# Output of a DFT surrogate for known or invented materials

When B (elemental boron) (R-3m) is calculated with ML-r²SCAN (remark: without LO-TO splitting), the ω_max(Γ) is 1209 cm-1. We ran ML-r2SCAN+rVV10 on the (10-10) CuCd3 surface (P6_3/mmc) and found that its E_vac − EF is 4.25 eV. When La3RhPt2In3 (P-62m) is calculated with ML-r²SCAN, the B0 is 92 GPa. When Y4B (P2/m) is calculated with ML-r²SCAN, the bulk resistivity at room temperature is 137 μΩ cm. When TlSrSeBr (R3m) is calculated with ML-r2SCAN+rVV10, the conduction-band effective mass is 0.67 mₑ. We ran ML-r²SCAN on LuScSn (F-43m) and found that its formation energy from the elements is -0.52 eV per atom. When Li2Mg4ZrSnS8 (I-4) is calculated with ML-r2SCAN and r2SCAN+rVV10, the static dielectric constant κ is 15.1. When amorphous Al0.64Sc0.23Si0.1Sr0.03O1.535 is calculated with an ML model of a learned potential, the mass per unit volume is 3.12 g cm⁻³. When TaV3Ru4 (R-3m) is calculated with ML-r²SCAN, the estimated E_gap is 0.00 eV. When the Ge/Hg0.375Zn0.625S interface on a (110) Si0.78125Ge0.21875 substrate is calculated with ML-HSE06+SOC (remark: this method failed a lab check), the VBO (Ge relative to Hg0.375Zn0.625S) is 1.67 eV. We ran ML-r2SCAN+U on the (021) Ba4Mn2PtO10 surface (Cmce) and found that its ionisation energy is 3.65 eV. We ran ML-r²SCAN on Ag2InS3 (Cc) (remark: without LO-TO splitting) and found that its ω_max(Γ) is 324 cm-1. We ran ML-r2SCANh on MgPd3F10 (C2) and found that its electronic contribution to the dielectric constant is 3.80. We ran ML-r²SCAN on a neutral vacancy on the N sublattice in Si(CN2)2 (silicon dicarbodiimide) (I4_122) (at the N-rich extreme) and found that its formation energy is 3.23 eV. When the Sb2S3(101) (Pnma)/BaZnO2(10-12) (P3_121) heterointerface, lattice match 2 is calculated with ML-r2SCAN+rVV10 with HSE06 band edges, the VBO (Sb2S3 relative to BaZnO2) is 1.13 eV. We ran ML-r2SCAN+rVV10 on monolayer antimonene on Tl(10-10) and found that its unrelaxed work of adhesion is 0.44 J m⁻².